At the ML-r2SCAN level, WNb12O33 in C2, No. 5 shows an elastic constant (C44) of 49.3 GPa.
At the ML-r²SCAN+U level, BaFe(CO3)2 in P-1 shows an elastic constant (C44) of 19.6 GPa.
According to ML-r2SCAN, SrNi3Sb2 in P6/mmm has an elastic constant (C44) of 40.6 GPa.
According to ML-r2SCAN, Sc2Pd in I4/mmm, No. 139 has an elastic constant (C44) of 43.1 GPa.
According to ML-r²SCAN+rVV10, Y5SbTe5 in C2/m, No. 12 has an elastic constant (C44) of 23.3 GPa.
At the ML-r2SCAN level, IrNiAl8Y12La2 in P4/mmm, No. 123 shows an elastic constant (C44) of 45.8 GPa.
At the ML-r2SCAN level, FePt5Sc4 in P4/mmm, No. 123 shows an elastic constant (C44) of 58.6 GPa.
According to ML-r2SCAN, AuAg2Y3 in P-3m1, No. 164 has an elastic constant (C44) of 31.2 GPa.
According to ML-r2SCAN, Al9Ir3Ba2 in Cmcm, No. 63 has an elastic constant (C44) of 63.7 GPa.
According to ML-r2SCAN, ZrLiYS4 in Imma, No. 74 has an elastic constant (C44) of 31.1 GPa.
At the ML-r2SCAN level, Cu6InAl2TaSr6 in I4mm, No. 107 shows an elastic constant (C44) of 19.1 GPa.
According to ML-r2SCAN, AgTlO2 in R-3m, No. 166 has an elastic constant (C44) of 2.1 GPa.
At the ML-r²SCAN+rVV10 level, MnGeSb2 in I-42d shows an elastic constant (C44) of 23.8 GPa.
At the ML-r2SCAN level, Al3Ga2Ba3 in Cmcm, No. 63 shows an elastic constant (C44) of 23.5 GPa.
At the ML-r2SCAN level, Ru7PtSr2 in P-4m2, No. 115 shows an elastic constant (C44) of 27.1 GPa.
At the ML-r2SCAN level, Ho3Si2RhW4O18 in P-1 shows an elastic constant (C44) of 75.5 GPa.
According to ML-r2SCAN, GaZn2Al2Nb in P2/m, No. 10 has an elastic constant (C44) of 68.7 GPa.
At the ML-r2SCAN level, Sn4Nb3Tb2 in P4_12_12, No. 92 shows an elastic constant (C44) of 61.8 GPa.
According to ML-r2SCAN, NbAs2PdPt10 in P4/mmm has an elastic constant (C44) of 61.4 GPa.
According to ML-r2SCAN, Ga4La2Sr in Immm, No. 71 has an elastic constant (C44) of 27.2 GPa.
According to ML-r2SCAN, AgPdYb in Pnma, No. 62 has an elastic constant (C44) of 35.1 GPa.
According to ML-r2SCAN, ZnMg2S3 in Cmc2_1, No. 36 has an elastic constant (C44) of 23.8 GPa.
At the ML-r2SCAN level, ZrTi2AuC in R-3m shows an elastic constant (C44) of 82.9 GPa.
According to ML-r2SCAN, PdNi3In5Mn9Sr6 in Cmmm, No. 65 has an elastic constant (C44) of 31.8 GPa.
According to ML-r²SCAN+U, Mn6Ru3N5F13 in P21/c has an elastic constant (C44) of 34.6 GPa.
According to ML-r2SCAN, Fe8TiHfY2 in R3m, No. 160 has an elastic constant (C44) of 66.3 GPa.
At the ML-r2SCAN level, Ir4LuLa in F-43m, No. 216 shows an elastic constant (C44) of 89.9 GPa.
At the ML-r2SCAN level, WFe10Be6Mn3 in Pbam, No. 55 shows an elastic constant (C44) of 117.7 GPa.
At the ML-r2SCAN level, Tm3Fe2Ge3 in Cmcm shows an elastic constant (C44) of 57.9 GPa.
At the ML-r²SCAN+rVV10 level, EuIrSb in P63/mmc shows an elastic constant (C44) of 26.1 GPa.
According to ML-r2SCAN, Pd5Te4 in I4/m, No. 87 has an elastic constant (C44) of 21.4 GPa.
At the ML-r2SCAN level, Ra2YO3Cl in P4/nmm shows an elastic constant (C44) of 26.1 GPa.